Estimated by a model fitted to DFT

At the ML-r2SCAN+rVV10 level, a titanium trialuminide (001) [I4/mmm]/zirconium carbide (100) [Fm-3m] junction shows a work of separation (WoS) of 2.5 J m⁻².

At the ML-r2SCAN+rVV10 level, a NdCd (111) [Pm-3m]/MnGa (001) [P4/mmm] junction shows a work of separation (WoS) of 2.62 J m⁻².

At the ML-r2SCAN+rVV10 level, Pm-3m SrTl(100) on Pnnm In4Se3(100) (remark: this method failed a lab check: work of separation) shows a work of separation (WoS) of 1.89 J m⁻².

At the ML-r2SCAN+rVV10 level, a dinickel silicide (001) [Pnma]/tungsten (110) [Pm-3n] junction shows a work of separation (WoS) of 5.68 J m⁻².

At the ML-r2SCAN+rVV10 level, CuPd (110) on top of potassium chloride (110) (remark: this method failed a lab check: a work of adhesion's change between two substrates) shows an interfacial cleavage energy of 0.63 J m⁻².

According to ML-r2SCAN+rVV10, a CsS (101) [Immm]/RbTbSe$_{2}$ (10-14) [R-3m] junction has a work of separation (WoS) of 0.38 J m⁻².

At the ML-r2SCAN+rVV10 level, silver (001) on top of molybdenum trioxide (100) (remark: this method failed a lab check: a work of adhesion's change between two substrates) shows an interfacial cleavage energy of 0.86 J m⁻².

At the ML-r2SCAN+rVV10 level, rhodium (111) on top of B-terminated aluminum diboride (0001) (remark: this method has passed no lab check, and failed one on pairs that react) shows an interfacial cleavage energy of 4.31 J m⁻².